These calculated values have been blurred a little, so none is exact.

Applied to a WC contact on β-Ga2O3(001) (remark: this method failed its lab check), approximate r2SCAN with HSE06 band edges gives the E_F − E_v at the interface as 3.39 eV.
[approximate r2SCAN with HSE06 band edges] The E_F − E_v at the interface for a Sc5Si3 contact on Si(110), with interfacial W (remark: this method failed its lab check) is 0.78 eV.
The approximate r2SCAN with HSE06 band edges data give the E_F − E_v at the interface for a CrB contact on Si(111) (remark: this method failed its lab check) as 0.1 eV.
For an YSb(100) [Fm-3m] contact on HfSiO4(110) [I4_1/amd] (remark: this method failed a lab check: a barrier's change between two metals on one substrate), approximate r2SCAN+rVV10 with HSE06 band edges gives the E_F − E_v at the interface as about 5.34 eV.
Approximate r2SCAN+rVV10 with HSE06 band edges puts the E_F − E_v at the interface for P4/mmm TaRu(101) on Pm-3m BaZrO3(100) (remark: this method failed a lab check: a barrier's change between two metals on one substrate) at about 4.02 eV.
We report the approximate r2SCAN+rVV10 with HSE06 band edges E_F − E_v at the interface for a HfSiS(001) [P4/nmm] contact on CaIn2P2(0001) [P6_3/mmc] (remark: this method failed a lab check: a barrier's change between two metals on one substrate) as about -0.15 eV.
Here the E_F − E_v at the interface for a HfSi2 contact on AlP(110) (remark: this method failed a lab check: a barrier's change between two contacts on one III–V crystal; this method failed a lab check: a barrier's change between two nitrides or other such compounds on Si or Ge) is given by approximate r2SCAN with HSE06 band edges as 1.73 eV.
The approximate r2SCAN+rVV10 with HSE06 band edges E_F − E_v at the interface for a PaN(110) [Fm-3m] contact on TiCoSb(110) [F-43m] (remark: this method failed a lab check: a barrier's change between two metals on one substrate) is 1.16 eV.
